According to ML-r2SCAN+rVV10, WSi$_{2}$N$_{4}$ monolayer in contact with WSi$_{2}$ (110) has a W$_{ad}$ (unrelaxed) of 0.38 J m-2. According to ML-r2SCAN+rVV10, PbI$_{2}$ monolayer in contact with TaN (100) has a W$_{ad}$ (unrelaxed) of 1.66 J m-2. At the ML-r2SCAN+rVV10 level, GaTe monolayer in contact with Ni (110) shows a W$_{ad}$ (unrelaxed) of 1.38 J m-2. According to ML-r2SCAN+rVV10, BiOCl monolayer in contact with AuIn$_{2}$ (111) has a W$_{ad}$ (unrelaxed) of 0.27 J m-2. According to ML-r2SCAN+rVV10, HfS$_{2}$ monolayer in contact with Ta$_{2}$Se has a W$_{ad}$ (unrelaxed) of 0.38 J m-2. According to ML-r2SCAN+rVV10, monolayer ZrS3 on Ga(010) has a W$_{ad}$ (unrelaxed) of 0.88 J m-2. At the ML-r2SCAN+rVV10 level, GeSe monolayer in contact with As (0001) shows a W$_{ad}$ (unrelaxed) of 0.36 J m-2. At the ML-r2SCAN+rVV10 level, monolayer h-BN on PtTe2 shows a W$_{ad}$ (unrelaxed) of 0.25 J m-2. According to ML-r2SCAN+rVV10, SnS$_{2}$ monolayer in contact with Au (111) has a W$_{ad}$ (unrelaxed) of 0.62 J m-2. According to ML-r2SCAN+rVV10, Sb$_{2}$Te$_{3}$ monolayer in contact with Cr (110) has a W$_{ad}$ (unrelaxed) of 3.34 J m-2. According to ML-r2SCAN+rVV10, monolayer α-In2Se3 (octahedral In down) on VN(100) has a W$_{ad}$ (unrelaxed) of 0.75 J m-2. At the ML-r2SCAN+rVV10 level, BiOBr monolayer in contact with Ni (111) shows a W$_{ad}$ (unrelaxed) of 0.53 J m-2. According to ML-r2SCAN+rVV10, arsenene monolayer in contact with Ru (10$\bar{1}$1) has a W$_{ad}$ (unrelaxed) of 2.89 J m-2. At the ML-r2SCAN+rVV10 level, ZrS$_{2}$ monolayer in contact with TiS$_{2}$ shows a W$_{ad}$ (unrelaxed) of 0.25 J m-2. According to ML-r2SCAN+rVV10, antimonene monolayer in contact with NiAl (110) has a W$_{ad}$ (unrelaxed) of 1.08 J m-2. At the ML-r2SCAN+rVV10 level, SnS$_{2}$ monolayer in contact with TaN (100) shows a W$_{ad}$ (unrelaxed) of 4.62 J m-2. According to ML-r2SCAN+rVV10, ZrSe$_{2}$ monolayer in contact with TiS$_{2}$ has a W$_{ad}$ (unrelaxed) of 0.24 J m-2. At the ML-r2SCAN+rVV10 level, GeS monolayer in contact with WSi$_{2}$ (110) shows a W$_{ad}$ (unrelaxed) of 1.59 J m-2. At the ML-r2SCAN+rVV10 level, WSi$_{2}$N$_{4}$ monolayer in contact with Re (10$\bar{1}$0) shows a W$_{ad}$ (unrelaxed) of 0.52 J m-2. At the ML-r2SCAN+rVV10 level, ZrS$_{2}$ monolayer in contact with Sn (101) shows a W$_{ad}$ (unrelaxed) of 0.47 J m-2. At the ML-r2SCAN+rVV10 level, MoTe$_{2}$ monolayer in contact with Pt (110) shows a W$_{ad}$ (unrelaxed) of 1.77 J m-2. According to ML-r2SCAN+rVV10, WSe$_{2}$ monolayer in contact with NiAl (110) has a W$_{ad}$ (unrelaxed) of 0.57 J m-2. According to ML-r2SCAN+rVV10, SnSe monolayer in contact with Sn (101) has a W$_{ad}$ (unrelaxed) of 0.54 J m-2. According to ML-r2SCAN+rVV10, h-BN monolayer in contact with Tl (0001) has a W$_{ad}$ (unrelaxed) of 0.28 J m-2. According to ML-r2SCAN+rVV10, GaS monolayer in contact with HfSiS has a W$_{ad}$ (unrelaxed) of 0.25 J m-2. At the ML-r2SCAN+rVV10 level, WS$_{2}$ monolayer in contact with WSi$_{2}$ (110) shows a W$_{ad}$ (unrelaxed) of 0.69 J m-2. According to ML-r2SCAN+rVV10, SnS$_{2}$ monolayer in contact with HfN (100) has a W$_{ad}$ (unrelaxed) of 3.77 J m-2. According to ML-r2SCAN+rVV10, WS$_{2}$ monolayer in contact with NiSi$_{2}$ (111) has a W$_{ad}$ (unrelaxed) of 0.35 J m-2. According to ML-r2SCAN+rVV10, ZrSe$_{3}$ monolayer in contact with NbSe$_{2}$ has a W$_{ad}$ (unrelaxed) of 0.30 J m-2. According to ML-r2SCAN+rVV10, MoTe$_{2}$ monolayer in contact with Pt (111) has a W$_{ad}$ (unrelaxed) of 1.41 J m-2. According to ML-r2SCAN+rVV10, phosphorene monolayer in contact with ZrN (100) has a W$_{ad}$ (unrelaxed) of 1.40 J m-2. According to ML-r2SCAN+rVV10, monolayer PtS2 on Cu(111) has a W$_{ad}$ (unrelaxed) of 1.34 J m-2.